Surrogate-model predictions

MgAg(110) [Pm-3m] with an Au(100) [Fm-3m] overlayer was studied in ML-estimated r2SCAN+rVV10, where its work of separation equals 2.65 J/m².
Within ML-estimated r2SCAN+rVV10, TaIr3(111) [Pm-3m] with a Ti3AlC2(0001) [P6_3/mmc] overlayer is found to have a work of separation of 5.27 J/m².
Within ML-estimated r2SCAN+rVV10, TaO2(101) [P4_2/mnm] with a V3B2(100) [P4/mbm] overlayer is found to have a work of separation of 3.5 J/m².
P-3m1 PtTe2(0001) on I4122 CdAs2(100) was studied in ML-estimated r2SCAN+rVV10 (remark: this method failed a lab check: work of separation), where its work of separation equals 0.5 J/m².
Within ML-estimated r2SCAN+rVV10, NbRh3(110) [Pm-3m] with a SrSn(111) [Cmcm] overlayer is found to have a work of separation of 2.97 J/m².
CuAu(101) on Al-ended Ti2AlN(0001) (211 MAX structure) was studied in ML-estimated r2SCAN+rVV10 (remark: this method has passed no lab check, and failed one on pairs that react), where its work of separation equals 3.06 J/m².
the WB(110) (α-MoB structure)/Ta(110) interface was studied in ML-estimated r2SCAN+rVV10 (remark: this method has passed no lab check, and failed one on pairs that react), where its work of separation equals 4.97 J/m².
C2221 BaNb2O6(010) on F-43m ZrCoBi(110) was studied in ML-estimated r2SCAN+rVV10, where its work of separation equals 1.37 J/m².
CaCN2(01-12) [R-3m] with a Be(0001) [P6_3/mmc] overlayer was studied in ML-estimated r2SCAN+rVV10 (remark: this method failed a lab check: work of separation), where its work of separation equals 0.72 J/m².
Pm-3m TmIn3(100) on Pmmn Ag3Sn(100) was studied in ML-estimated r2SCAN+rVV10, where its work of separation equals 1.68 J/m².
Fm-3m ThN(100) on Fm-3m Co2FeSi(100) was studied in ML-estimated r2SCAN+rVV10, where its work of separation equals 3.31 J/m².
the HfSiO4(101) (zircon structure)/Ca(111) interface was studied in ML-estimated r2SCAN+rVV10 (remark: this method failed a lab check: a work of adhesion's change between two substrates), where its work of separation equals 1.62 J/m².
Within ML-estimated r2SCAN+rVV10, P63/mmc Nb2GaC(0001) on Fd-3m HfMo2(110) is found to have a work of separation of 4.73 J/m².
Within ML-estimated r2SCAN+rVV10, MoC(10-10) [P-6m2] with a LaZn(110) [Pm-3m] overlayer is found to have a work of separation of 3.45 J/m².
InSb(111)A [F-43m] with a LaRh2(111) [Fd-3m] overlayer was studied in ML-estimated r2SCAN+rVV10 (remark: this method failed a lab check: work of separation), where its work of separation equals 2.03 J/m².
Within ML-estimated r2SCAN+rVV10, LuIr2(100) [Fd-3m] with a HfH2(101) [I4/mmm] overlayer is found to have a work of separation of 2.99 J/m².